1. a-P20.9Te9O70.1: ML-r2SCAN with HSE06's shift (remark: a learned potential made the glass; this method failed a lab check) estimated E_Tauc 4.1 eV
2. a-Hf35Zr3.5O30.8N30.8: ML-r2SCAN with HSE06's shift (remark: a learned potential made the glass; this method failed a lab check) estimated E_Tauc 3.2 eV